Machine-learning estimates, not calculations

{"formula": "P3121 BiPO4(10-10)/Fm-3m RbBr(110)", "xc": "ML-predicted r²SCAN+rVV10", "work of separation [J/m²]": 0.42}
{"formula": "R-3m KHoS2(10-14)/Fm-3m Na2Te(111)", "xc": "ML-predicted r²SCAN+rVV10", "work of separation [J/m²]": 0.46}
{"formula": "Pnma MoO3(100)/F-43m GaN(110)", "xc": "ML-predicted r²SCAN+rVV10", "work of separation [J/m²]": 0.44}
{"formula": "I-4 Ti3Ge(101)/P63/mmc WSe2(0001)", "xc": "ML-predicted r²SCAN+rVV10", "remark": "this method failed a lab check: work of separation", "work of separation [J/m²]": 0.96}
{"formula": "Pbam Ru5Si3(110)/Pm-3m YB6(110)", "xc": "ML-predicted r²SCAN+rVV10", "work of separation [J/m²]": 4.71}
{"formula": "P63/mmc PtSn(10-11)/P63mc BeO(10-10)", "xc": "ML-predicted r²SCAN+rVV10", "remark": "this method failed a lab check: work of separation", "work of separation [J/m²]": 0.77}
{"formula": "Fm-3m Ni(111) on P4/nmm LaCuOSe(100)", "xc": "ML-predicted r²SCAN+rVV10", "remark": "this method failed a lab check: work of separation", "work of separation [J/m²]": 1.54}
{"formula": "I-4 Ni3P(100)/R-3m LaCuO2(01-12)", "xc": "ML-predicted r²SCAN+rVV10", "remark": "this method failed a lab check: work of separation", "work of separation [J/m²]": 1.34}
{"formula": "P63/mmc Ti(0001)/P63/mmc CaIn2P2(10-10)", "xc": "ML-predicted r²SCAN+rVV10", "remark": "this method failed a lab check: work of separation", "work of separation [J/m²]": 2.24}
{"formula": "P4mm BaTiO3(100)/Fm-3m NaI(100)", "xc": "ML-predicted r²SCAN+rVV10", "work of separation [J/m²]": 0.43}
{"formula": "Pnma LaInO3(100)/P-4m2 InGaAs2(112) [zincblende (110)]", "xc": "ML-predicted r²SCAN+rVV10", "work of separation [J/m²]": 1.33}
{"formula": "I4/mmm Sr3Ti2O7(001)/P-3m1 AgScSe2(10-12)", "xc": "ML-predicted r²SCAN+rVV10", "work of separation [J/m²]": 1.04}
{"formula": "I4/mcm Ta2B(001)/Fm-3m ScSe(100)", "xc": "ML-predicted r²SCAN+rVV10", "work of separation [J/m²]": 1.9}
{"formula": "P63/mcm Ti5Si3(0001)/Cmc21 Rb2S3(110)", "xc": "ML-predicted r²SCAN+rVV10", "remark": "this method failed a lab check: work of separation", "work of separation [J/m²]": 2.75}
{"formula": "P4/nmm BiOBr(001) on I41/amd In2S3(001)", "xc": "ML-predicted r²SCAN+rVV10", "work of separation [J/m²]": 0.32}
{"formula": "P4/mbm Nb3Si2(111)/Pm-3m YbIn(100)", "xc": "ML-predicted r²SCAN+rVV10", "work of separation [J/m²]": 2.72}